Estimates, from a fitted model

For each compound: ML-estimated formation enthalpy [eV/atom]; ML-estimated modulus of rigidity [GPa]; ML-estimated average atomic volume [Å³ per atom]
Ga4B5 = 0.02 83 11.09
Ni3As = -0.32 54 11.69
CaBr2Cl8 = -0.85 4.38 29.8
GdO2 = -3.28 65 13.23
cubic Cs2SnCl2.91Br3.09 (Fm-3m) = -1.63 5.7 33.4
H6NiO7S = -1.24 23.7 8.62
Li5Al3H14 = -0.22 21.7 9.55
HfTeS = -1.37 22.8 26.2
MgAs = -0.59 31.1 21.7
AlV2Cl = -0.65 48.8 15.94
TlYO2 = -2.63 38.7 16.89
Na3AuSe2 = -0.95 10.7 25.9
RbGe5 = -0.11 28.3 24.4
Ca1.98Pb0.02Sn = -0.72 18.9 32.0
Eu5Gd4Rh3O17 = -2.97 63 13.20
Cs5Ca3GeF15 = -3.47 16.5 19.43
YFe3N4 = -0.62 73 11.16
YP4 = -0.74 41.5 20.0
NaNdH4 = -0.51 27.2 12.45
KRhCl6 = -1.06 7.1 25.5
RhB5 = -0.21 145 7.96
BiS0.19Se0.81I = -0.36 11.6 31.6
InSI = -0.67 10.7 31.8
CaPt11 = -0.18 73 15.90